# A fitted model's guesses for possibly hypothetical materials (not calculations)

ML-r2SCAN+rVV10 run on Br4Nd4S3Se9Te4 (#11) finished: hole effective mass mh* = 1.1 m0
ML-DFT (r2SCAN) run on MoO3Rb2S (#12) finished: hole effective mass mh* = 5 m0
ML-r2SCAN+rVV10 run on Rb3TlI4 (I4/mmm) finished: hole effective mass mh* = 0.7 m0
ML-r2SCAN+U run on CrMg6O20V5 (#2) finished: hole effective mass mh* = 15 m0